None of the values below was calculated or measured; each is a machine-learned estimate of what the named method would yield. Some random noise has been added.

The ML-predicted hybrid DFT (HSE06) number for the binding energy (positive if they attract) (between neutral defects) of the Bi_La-Ca_La associate in hexagonal La2O3 (P-3m1) is about 4.13 eV.
Result for the tungsten–manganese complex (W_Si–Mn_i) in zinc-blende Si0.5Ge0.5 (F-43m, no. 216, ordered alloy structure), ML-predicted hybrid DFT (HSE06) level, association energy for neutral defects (energy cost of separating the pair): about 2.1 eV.
Our ML-predicted r2SCAN+rVV10 estimate of the work of separation (relaxed, with the impurity staying on whichever surface gives the lower energy) for the interface between Sn(100) and Ta-terminated Ta₂N(0001) containing H at 0.83 monolayer coverage (remark: this method has passed no lab check, and failed one on pairs that react) is 2.1 J/m^2.
For a vacancy decorated with one Be and three Se on adjacent substitutional sites in germanium, we find the ML-predicted hybrid DFT (HSE06) total binding energy (energy released on assembling the neutral cluster from isolated neutral defects) to be about 7.5 eV.
The interfacial segregation energy (energy at the preferred interface site, taking the semiconductor interior as zero) that ML-predicted DFT (r2SCAN) assigns to an extra Nb atom between lattice sites at the Si(111) face beneath a layer of ScNi₂Ga (remark: an idealized interface) is -1.8 eV.
Based on ML-predicted hybrid DFT (HSE06), the total cluster binding energy for a single SbB2V defect in Si (remark: all defects neutral) is estimated at about 3.1 eV.
With exchange and correlation described by ML-predicted hybrid DFT (HSE06), the neutral-state binding energy for one Zn atom adsorbed on the sheet as a nearest neighbour of one Hf atom adsorbed on the sheet in ML WS₂ is 1.6 eV.
For a single Cu interstitial sitting between the Ti₅Sn₃ film and the Si(111) surface (remark: an idealized interface), the ML-predicted DFT (r2SCAN) solute segregation energy (energy with the dopant at its preferred interface site less that with it in the semiconductor) is -1.9 eV.
This section concerns a cluster of one Ga and two In substituted next to a vacancy in diamond cubic Si (Fd-3m) (remark: all defects neutral), whose total binding energy in ML-predicted hybrid DFT (HSE06) is 5.0 eV.
Note that the ML-predicted DFT (r2SCAN) work of separation after relaxation for Ta(110) in contact with corundum-structured Al₂O₃(112̄0) across an interface containing 1.4e15 N atoms per square centimetre (remark: not checked against measurements) is 1.6 J/m^2.
With the ML-predicted DFT (r2SCAN) functional, the segregation energy for one Pd atom in an interstitial position at the interface of HfSi on SiGe(110) (remark: an idealized interface) works out to -2.2 eV.
The entry for a layer of NiAl(110) on a substrate of Mo₂C(111) with N at a coverage of 0.61 ML sandwiched between them (remark: not checked against measurements) records the ML-predicted DFT (r2SCAN) work of separation after relaxation as 1.68 J/m^2.
